Estimates for ideal, clean interfaces

[surrogate r2SCAN+rVV10] P-62m SrP(10-10) on P4/nmm LaSF(101): work of separation = 1.39 J/m2
[surrogate r2SCAN+rVV10] hafnium disulfide (0001) [P-3m1] on a barium hydride bromide (001) [P4/nmm] substrate: work of separation = 0.27 J/m2
[surrogate r2SCAN+rVV10] HoMg(100) [Pm-3m] on a Nb3Te4(10-10) [P6_3/m] substrate: work of separation = 2.21 J/m2
[surrogate r2SCAN+rVV10] zirconium nitride (100) [Fm-3m] on a Ta4N5(001) [I4/m] substrate: work of separation = 2.55 J/m2
[surrogate r2SCAN+rVV10] iron(110)/C40-type vanadium disilicide (0001) interface (remark: this method has passed no lab check, and failed one on pairs that react): work of separation = 4.75 J/m2
[surrogate r2SCAN+rVV10] R-3m PtTe(0001) on R3m InSe(0001) (remark: this method failed a lab check: work of separation): work of separation = 0.36 J/m2
[surrogate r2SCAN+rVV10] thallium(0001)/ZrO2-ended cubic perovskite-type barium zirconate (001) interface (remark: this method failed a lab check: a work of adhesion's change between two substrates): work of separation = 0.59 J/m2
[surrogate r2SCAN+rVV10] lead sulfide (100) [Fm-3m] on a Ba2PdF6(100) [Cmce] substrate: work of separation = 0.75 J/m2
[surrogate r2SCAN+rVV10] tetrapalladium sulfide (110) [P-42_1c] on an yttrium disilicide (001) [I4_1/amd] substrate: work of separation = 4.18 J/m2
[surrogate r2SCAN+rVV10] CuAl(001) [C2/m] on a SrTiN2(001) [P4/nmm] substrate (remark: this method failed a lab check: work of separation): work of separation = 1.26 J/m2
[surrogate r2SCAN+rVV10] NbRu(101) [P4/mmm] on a magnesium oxide (100) [Fm-3m] substrate (remark: this method failed a lab check: work of separation): work of separation = 1.63 J/m2
[surrogate r2SCAN+rVV10] lithium(111) [Im-3m] on a platinum silicide (101) [Pnma] substrate: work of separation = 2.74 J/m2
[surrogate r2SCAN+rVV10] platinum(100) [Fm-3m] on a strontium disulfide (001) [I4/mcm] substrate (remark: this method failed a lab check: work of separation): work of separation = 2.79 J/m2
[surrogate r2SCAN+rVV10] titanium(0001)/hafnium oxide (100) (polar orthorhombic hafnia type) interface (remark: this method failed a lab check: a work of adhesion's change between two substrates): work of separation = 3.08 J/m2
[surrogate r2SCAN+rVV10] iridium oxide (110) [P4_2/mnm] on an actinium(100) [Fm-3m] substrate: work of separation = 4.41 J/m2
[surrogate r2SCAN+rVV10] tin(100)/zircon-type yttrium orthovanadate (100) interface (remark: this method failed a lab check: a work of adhesion's change between two substrates): work of separation = 0.43 J/m2
[surrogate r2SCAN+rVV10] palladium(100) [Fm-3m] on a Ca3Ti2O7(110) [Cmc2_1] substrate (remark: this method failed a lab check: work of separation): work of separation = 1.06 J/m2
[surrogate r2SCAN+rVV10] scandium arsenide (100) [Fm-3m] on a BST50(110) [I4mm] [perovskite (100)] substrate (remark: this method failed a lab check: work of separation): work of separation = 1.79 J/m2
[surrogate r2SCAN+rVV10] PtCoO2(0001) [R-3m] on a silica(10-10) [P3_221] substrate (remark: this method failed a lab check: work of separation): work of separation = 3.88 J/m2
[surrogate r2SCAN+rVV10] alumina(0001) [R-3c] on a barium trisulfide (100) [P-42_1m] substrate: work of separation = 1.02 J/m2
[surrogate r2SCAN+rVV10] zirconium ditelluride (0001) [P-3m1] on a barium hexafluorosilicate (11-20) [R-3m] substrate (remark: this method failed a lab check: work of separation): work of separation = 0.19 J/m2
[surrogate r2SCAN+rVV10] TiRu(100) [Pm-3m] on a cadmium selenide (11-20) [P6_3mc] substrate (remark: this method failed a lab check: work of separation): work of separation = 1.97 J/m2
[surrogate r2SCAN+rVV10] P-3m1 Ni2In3(0001) on Pm-3m TaIr3(110): work of separation = 4.05 J/m2
[surrogate r2SCAN+rVV10] Pmmn RuB2(100) on Fd-3m ScNi2(111): work of separation = 4.46 J/m2
[surrogate r2SCAN+rVV10] nickel nitride (10-11) [P6_322] on a nickel(II) sulfide (10-11) [R3m] substrate: work of separation = 3.08 J/m2
[surrogate r2SCAN+rVV10] MgPd(110) [Pm-3m] on an arsenic triselenide (010) [P2_1/c] substrate (remark: this method failed a lab check: work of separation): work of separation = 1.04 J/m2
[surrogate r2SCAN+rVV10] Fd-3m YRh2(100) on Fm-3m Au(100): work of separation = 3.59 J/m2
[surrogate r2SCAN+rVV10] BaMg2P2(0001) [P-3m1] on an antimony triiodide (0001) [R-3] substrate: work of separation = 0.44 J/m2
[surrogate r2SCAN+rVV10] chromium monoboride (010) [Cmcm] on a CuAl(11-2) [C2/m] substrate: work of separation = 3.93 J/m2
[surrogate r2SCAN+rVV10] RbHoO2(0001) [R-3m] on a magnesium fluoride (100) [P4_2/mnm] substrate: work of separation = 0.17 J/m2
[surrogate r2SCAN+rVV10] titanium dioxide (101) [I4_1/amd] on a Ge2ON2(110) [Cmc2_1] substrate: work of separation = 1.58 J/m2
[surrogate r2SCAN+rVV10] cobalt monosilicide (100) [P2_13] on a calcium hydride bromide (001) [P4/nmm] substrate (remark: this method failed a lab check: work of separation): work of separation = 0.26 J/m2